Machine-learning estimates, not calculations

* trigonal Sc2C (0001) on hexagonal Hf (10-11): surrogate r2SCAN+rVV10 work of separation W_sep 3 J/m^2
* Fm-3m GdSb(100) on Pm-3m BaSnO3(110): surrogate r2SCAN+rVV10 (remark: this method failed a lab check: work of separation) work of separation W_sep 1.7 J/m^2
* orthorhombic Ni2Si (001) on monoclinic Ta2O5 (100): surrogate r2SCAN+rVV10 (remark: this method failed a lab check: work of separation) work of separation W_sep 1.2 J/m^2
* cubic PdAs2 (111) on hexagonal Co (0001): surrogate r2SCAN+rVV10 work of separation W_sep 2.9 J/m^2
* rhombohedral InF3 (01-12) on orthorhombic Sr3As4 (010): surrogate r2SCAN+rVV10 work of separation W_sep 1.5 J/m^2
* cubic VH2 (111) on orthorhombic CuSe2 (010): surrogate r2SCAN+rVV10 work of separation W_sep 1 J/m^2
* tetragonal Nb4O5 (101) on hexagonal Cd (0001): surrogate r2SCAN+rVV10 work of separation W_sep 1.3 J/m^2
* Os (0001)/NaTaO3 (001) (orthorhombic perovskite structure): surrogate r2SCAN+rVV10 (remark: this method failed a lab check: a work of adhesion's change between two substrates) work of separation W_sep 1.1 J/m^2